# Surrogate-model predictions for materials that may not exist

ML-DFT (r2SCAN) run on AuSc₂GaO₅ (P6̄m2), evaluated at temperature T = 300 K finished: phonon frequency below which 50% of the heat is carried = 83.5 cm-1
ML-r2SCAN+U run on CrIrWO6 (P-1), at 300 K finished: phonon frequency below which 50% of the heat is carried = 74.7 cm-1
ML-DFT (r2SCAN) run on Zn2YGaO5 (P63/mmc), at 300 K finished: phonon frequency below which 50% of the heat is carried = 70.1 cm-1
ML-DFT (r2SCAN) run on Cu₂ZnGe₂OS₆ (P4̄2₁m), evaluated at temperature T = 300 K finished: phonon frequency below which 50% of the heat is carried = 38.2 cm-1
ML-r2SCAN+rVV10 run on Cs4InPBr12 (I41/amd), at 300 K finished: phonon frequency below which 50% of the heat is carried = 19.2 cm-1
ML-DFT (r2SCAN) run on Ba₃As₆O₆N₈ (P3̄), evaluated at temperature T = 300 K finished: phonon frequency below which 50% of the heat is carried = 47.4 cm-1
ML-DFT (r2SCAN) run on BiCdO₃ (R3), evaluated at temperature T = 300 K finished: phonon frequency below which 50% of the heat is carried = 34.9 cm-1
ML-DFT (r2SCAN) run on YScSnS₅ (R3̄), evaluated at temperature T = 300 K finished: phonon frequency below which 50% of the heat is carried = 41.0 cm-1
ML-DFT (r2SCAN) run on Ca₄Si₅Pd₅N₁₆ (P2₁), evaluated at temperature T = 300 K finished: phonon frequency below which 50% of the heat is carried = 55.8 cm-1
ML-DFT (r2SCAN) run on YCuHfO₄ (Imma), evaluated at temperature T = 300 K finished: phonon frequency below which 50% of the heat is carried = 47.6 cm-1
ML-r2SCAN+rVV10 run on HfBa₂Se₄ (Pbam), evaluated at temperature T = 300 K finished: phonon frequency below which 50% of the heat is carried = 36.3 cm-1
ML-DFT (r2SCAN) run on Ba4Sr2Zr3Cu6Te15 (Pmc21), at 300 K finished: phonon frequency below which 50% of the heat is carried = 26.3 cm-1